Surrogate-model predictions

compound  functional  remark  W_sep [J/m^2]
Fm-3m LiBr(100) on I41/a ZrGeO4(001)  ML-predicted r2SCAN+rVV10  -  0.39
film of YB12(110) on RbErO2(10-14)  ML-predicted r2SCAN+rVV10  this method failed a lab check: work of separation  1.63
film of LaBi(100) on NiGe(001)  ML-predicted r2SCAN+rVV10  -  1.34
Fm-3m Cu(111) on Pna21 ZnGeN2(100)  ML-predicted r2SCAN+rVV10  this method failed a lab check: work of separation  2.16
film of LuRh2(111) on ZrRu(110)  ML-predicted r2SCAN+rVV10  -  4.33
NiAl(110) on HfSiO4(100) (zircon structure)  ML-predicted r2SCAN+rVV10  this method failed a lab check: a work of adhesion's change between two substrates  0.82
film of Ir3Si4(100) on Ir3Si(001)  ML-predicted r2SCAN+rVV10  -  4.65
film of TmIn3(111) on Cs2TeBr6(111)  ML-predicted r2SCAN+rVV10  this method failed a lab check: work of separation  0.74
film of ZrC(100) on SrTiO3(100)  ML-predicted r2SCAN+rVV10  this method failed a lab check: work of separation  1.62
film of NbAs(103) on Ta2C(0001)  ML-predicted r2SCAN+rVV10  -  3.84
film of Co2MnGe(100) on V3B4(001)  ML-predicted r2SCAN+rVV10  -  5.19
Fm-3m NbN(100) on Pm-3m SrTl(111)  ML-predicted r2SCAN+rVV10  -  1.21
film of CrB(111) on hexagonal NbN(10-10)  ML-predicted r2SCAN+rVV10  -  2.72
film of Re(0001) on SrY2O4(001)  ML-predicted r2SCAN+rVV10  this method failed a lab check: work of separation  1.51
Fm-3m TaN(100) on Pm-3m TiRu(110)  ML-predicted r2SCAN+rVV10  -  3.47
film of SiO2(001) [P4_12_12] on AgYTe2(100)  ML-predicted r2SCAN+rVV10  -  1.59